{"compound": "titanium nitride (001) in contact with orthorhombic perovskite-structured strontium hafnate (001)", "method": "ML-r2SCAN+rVV10 with HSE06 band edges", "n-type Schottky barrier [eV]": 1.3}
{"compound": "Al18Ni15AgB2IrPt9", "space_group": "P4mm", "method": "ML-DFT-r2SCAN", "predicted bandgap energy [eV]": 0.0}
{"compound": "Y25V6Ge23", "space_group": "P6_3/mmc", "method": "ML-DFT-r2SCAN", "ΔHf [eV atom⁻¹]": -0.9}
{"compound": "La3Ge4", "space_group": "C2", "system": "(100) facet", "method": "ML-RPBE", "RPBE-calculated adsorption energy E_ads for OH [eV]": -1.6}
{"compound": "Ge3N4", "space_group": "P-6", "method": "ML-DFT-r2SCAN", "electron effective mass [m₀]": 0.25}
{"compound": "a-In2O3–Sc2O3–Ga2O3–SiO2 (66.3 mol% In2O3, 18.3 mol% Sc2O3, 7.7 mol% Ga2O3, 7.7 mol% SiO2)", "method": "ML-r2SCAN+rVV10", "remark": "a learned potential made the glass", "gravimetric density [g/cm^3]": 6.1}
{"compound": "SnPt2", "space_group": "P-3m1", "method": "ML-r2SCAN+rVV10", "predicted bandgap energy [eV]": 0.0}
{"compound": "Cd4OSe3", "space_group": "P-43m", "system": "Cd migration by the vacancy mechanism, charge: 2, path: the easiest", "method": "ML-HSE06 on a learned potential's paths", "diffusion barrier [eV]": 0.7}
{"compound": "K3Se5", "space_group": "P1", "method": "ML-DFT-HSE06", "predicted bandgap energy [eV]": 1.4}
{"compound": "Y6RuTe5", "space_group": "C2/m", "system": "(001) facet", "method": "ML-r2SCAN+rVV10", "E_vac − EF [eV]": 3.9}
{"compound": "Ta15W", "space_group": "Pm-3m", "method": "ML-DFT-r2SCAN", "predicted bandgap energy [eV]": 0.0}
{"compound": "Sr8Zn5Sn2Te5Se4", "space_group": "P-1", "method": "ML-r2SCAN+rVV10", "ΔHf [eV atom⁻¹]": -1.4}
{"compound": "LiCu2NbS4", "space_group": "P3_1", "method": "ML-DFT-r2SCAN", "electron effective mass [m₀]": 2.0}
{"compound": "CaTiO3/NaTaO3 on BaSnO3(001)", "method": "an ML model of a dielectric-dependent hybrid + spin-orbit coupling", "remark": "this method failed a lab check", "conduction band step from CaTiO3 to NaTaO3 [eV]": 0.2}
{"compound": "2L-AuI", "method": "ML-r2SCAN+rVV10", "remark": "this method failed a lab check", "separation energy per unit area [J/m2]": 0.26}
{"compound": "a-Si0.86Ti0.08Al0.06O1.05N0.62", "method": "an ML model of a learned potential", "specific mass [g/cm^3]": 2.7}